Estimated by a model fitted to DFT

estimated r2SCAN+rVV10 predicts that a R-3m Sb(0001)/Pm-3m ThTe(110) junction has a work of separation W_sep of 1.02 J m⁻².

estimated r2SCAN+rVV10 gives a P63/mmc NiAs(10-10)/Fm-3m YH2(110) junction a work of separation W_sep of 2.56 J m⁻².